crystal & space group & functional & daylight transmission at 10 nm thickness [%] \\
\hline
monoclinic Ag3Pd7 & C2/m, no. 12 & ML-r2SCAN & 27.3 \\
orthorhombic PdAg5Zn6 & Ibam, no. 72 & ML-r2SCAN & 51.1 \\
rhombohedral InNb2S4 & R-3m, no. 166 & ML-r2SCAN+rVV10 & 44.7 \\
monoclinic Bi3RuGe3 & C2/m, no. 12 & ML-r2SCAN & 16.5 \\
trigonal YbAu2Pb2 & P3m1, no. 156 & ML-r2SCAN & 20.3 \\
hexagonal BaZn6In4 & P-6m2, no. 187 & ML-r2SCAN & 13.7 \\
Pt5Cu2Sn & Pbam & ML-r2SCAN & 21.8 \\
monoclinic Sr2MgMn3Zn18Au4 & Pm, no. 6 & ML-r2SCAN & 19.9 \\